Machine-learning estimates, not calculations

We ran ML-r2SCAN on S migration by the vacancy mechanism in CoSi2 (Fm-3m) (fluorite-type, on Co's site, paired with a vacancy of Co) and found that its migration barrier is 2.67 eV.
When As migration by the vacancy mechanism in La2O3 (P-3m1) (hexagonal, on La's site, paired with a vacancy of La, charge -1) is calculated with ML-estimated HSE06, the migration barrier is 2.12 eV.
We ran ML-r2SCAN on vacancy-mediated rhenium diffusion on the beryllium sublattice in wurtzite BeO (P6₃mc) (triply negative) and found that its migration barrier is 2.51 eV.
When vacancy-mediated carbon diffusion on the oxygen sublattice in bixbyite Sc₂O₃ (Ia3̄) (net charge 0) is calculated with surrogate HSE06, the migration barrier is 2.07 eV.
We ran estimated r2SCAN on interstitial silver (Agᵢ) diffusion in β-Ga₂O₃ (C2/m) (doubly positive) and found that its migration barrier is 0.3 eV.
When interstitial niobium (Nbᵢ) diffusion in zinc blende ZnSe (F4̄3m) (doubly positive) is calculated with ML-HSE06, the migration barrier is 1.34 eV.
We ran ML-predicted r2SCAN on vacancy-mediated rhenium diffusion on the nitrogen sublattice in WC-type TaN (P6̄m2) and found that its migration barrier is 4.89 eV.
We ran surrogate r2SCAN on vacancy-mediated potassium diffusion on the molybdenum sublattice in bcc Mo (Im3̄m) and found that its migration barrier is 1.84 eV.
We ran ML-r2SCAN on Fe migration by the vacancy mechanism in GaAs (F-43m) (zinc-blende, on Ga's site, paired with a vacancy of Ga, charge -2) and found that its migration barrier is 2.06 eV.
When interstitial aluminum (Alᵢ) diffusion in monoclinic ZrO₂ (P2₁/c) (singly positive) is calculated with ML-estimated r2SCAN, the migration barrier is 2.44 eV.
When interstitial arsenic (Asᵢ) diffusion in 3C-SiC (F4̄3m) (singly negative) is calculated with ML-estimated r2SCAN, the migration barrier is 1.81 eV.
When interstitial titanium (Tiᵢ) diffusion in monoclinic HfO₂ (P2₁/c) (singly positive) is calculated with estimated r2SCAN, the migration barrier is 2.8 eV.
When interstitial tin (Snᵢ) diffusion in garnet Y₃Al₅O₁₂ (Ia3̄d) (doubly positive) is calculated with ML-predicted r2SCAN, the migration barrier is 1.12 eV.
We ran ML-predicted HSE06 on interstitial tantalum (Taᵢ) diffusion in tetragonal SrTiO₃ (I4/mcm) (doubly positive) and found that its migration barrier is 2.1 eV.
When interstitial tungsten (Wᵢ) diffusion in θ-Al₂O₃ (C2/m) (singly positive) is calculated with surrogate HSE06, the migration barrier is 0.84 eV.
When vacancy-mediated zinc diffusion on the nitrogen sublattice in rock salt TiN (Fm3̄m) is calculated with ML-estimated r2SCAN, the migration barrier is 3.5 eV.
When vacancy-mediated phosphorus diffusion on the tantalum sublattice in bcc Ta (Im3̄m) is calculated with ML-predicted r2SCAN, the migration barrier is 1.09 eV.
When interstitial scandium (Scᵢ) diffusion in diamond-cubic Si (Fd3̄m) (net charge 0) is calculated with ML-predicted r2SCAN, the migration barrier is 1.96 eV.
We ran ML-estimated r2SCAN on Bi migration by the interstitial mechanism in SiGe (F-43m) (ordered zinc-blende, charge 0) and found that its migration barrier is 1.47 eV.
When interstitial oxygen (Oᵢ) diffusion in β-Si₃N₄ (P6₃/m) (doubly positive) is calculated with surrogate r2SCAN, the migration barrier is 1.35 eV.
We ran ML-estimated r2SCAN on F migration by the interstitial mechanism in TiO2 (P42/mnm) (rutile, charge +1) and found that its migration barrier is 1.53 eV.
When interstitial helium (Heᵢ) diffusion in orthorhombic Si₂N₂O (Cmc2₁) (doubly negative) is calculated with estimated r2SCAN, the migration barrier is 0.82 eV.
When P migration by the vacancy mechanism in GaSb (F-43m) (zinc-blende, on Ga's site, paired with a vacancy of Ga, charge -1) is calculated with surrogate r2SCAN, the migration barrier is 1.94 eV.
We ran ML-estimated r2SCAN on interstitial argon (Arᵢ) diffusion in cuprite Cu₂O (Pn3̄m) (net charge 0) and found that its migration barrier is 0.56 eV.
When interstitial iron (Feᵢ) diffusion in orthorhombic YF₃ (Pnma) (singly positive) is calculated with ML-predicted r2SCAN, the migration barrier is 1.15 eV.
We ran surrogate r2SCAN on vacancy-mediated calcium diffusion on the germanium sublattice in rutile GeO₂ (P4₂/mnm) (net charge -6) and found that its migration barrier is 2.48 eV.
When interstitial phosphorus (Pᵢ) diffusion in bixbyite Y₂O₃ (Ia3̄) (singly negative) is calculated with ML-HSE06, the migration barrier is 1.5 eV.
When P migration by the interstitial mechanism in WS2 (P63/mmc) (bulk 2H, charge -1) is calculated with ML-r2SCAN, the migration barrier is 1.02 eV.
When vacancy-mediated arsenic diffusion on the oxygen sublattice in wurtzite ZnO (P6₃mc) (singly positive) is calculated with surrogate r2SCAN, the migration barrier is 1.9 eV.
When interstitial manganese (Mnᵢ) diffusion in zircon-type HfSiO₄ (I4₁/amd) (doubly positive) is calculated with ML-r2SCAN, the migration barrier is 0.41 eV.
When interstitial hafnium (Hfᵢ) diffusion in ordered zinc blende InGaAs₂ (P4̄m2) (doubly positive) is calculated with ML-r2SCAN, the migration barrier is 1.15 eV.
We ran surrogate HSE06 on vacancy-mediated niobium diffusion on the zinc sublattice in zinc blende ZnS (F4̄3m) (doubly negative) and found that its migration barrier is 1.61 eV.